Estimates for ideal, clean interfaces

Task: estimate the estimated r²SCAN+rVV10 result for Ir(100) grown on BaSe(100) (remark: this method failed a lab check: work of separation).
Answer: ideal work of separation 1.6 J m⁻²

Q: What does estimated r²SCAN+rVV10 give for the NaF(110)–Ca(111) interface (remark: this method failed a lab check: a work of adhesion's change between two substrates)?
A: The ideal work of separation is 0.7 J m⁻².

Q: What does estimated r²SCAN+rVV10 give for Au(100) grown on WN(10$\bar{1}$0)?
A: The ideal work of separation is 1.3 J m⁻².

Task: estimate the estimated r²SCAN+rVV10 result for the Ta$_2$C(01$\bar{1}$2)–Sr(111) interface (remark: this method has passed no lab check, and failed one on pairs that react).
Answer: ideal work of separation 2 J m⁻²

Task: estimate the estimated r²SCAN+rVV10 result for KNbO$_3$(010) grown on Cu$_3$NbS$_4$(110).
Answer: ideal work of separation 1.1 J m⁻²

Q: What does estimated r²SCAN+rVV10 give for ZrC(100) grown on CdBr$_2$(0001) (remark: this method failed a lab check: work of separation)?
A: The ideal work of separation is 0.4 J m⁻².

Q: What does estimated r²SCAN+rVV10 give for Zr$_5$Ge$_3$(0001) grown on ZrGe(001)?
A: The ideal work of separation is 2.9 J m⁻².

Q: What does estimated r²SCAN+rVV10 give for Au(110) grown on NaCl(100) (remark: this method failed a lab check: work of separation)?
A: The ideal work of separation is 0.5 J m⁻².

Q: What does estimated r²SCAN+rVV10 give for BP(100) grown on SnO$_2$(100)?
A: The ideal work of separation is 2.1 J m⁻².

Task: estimate the estimated r²SCAN+rVV10 result for Ni$_3$Se$_2$(10$\bar{1}$1) grown on KBr(100) (remark: this method failed a lab check: work of separation).
Answer: ideal work of separation 0.3 J m⁻²

Task: estimate the estimated r²SCAN+rVV10 result for Cs(110) grown on Ta$_2$O$_5$(100) (remark: this method failed a lab check: work of separation).
Answer: ideal work of separation 1 J m⁻²

Task: estimate the estimated r²SCAN+rVV10 result for Na(100) grown on AlP(110) (remark: this method failed a lab check: work of separation).
Answer: ideal work of separation 0.8 J m⁻²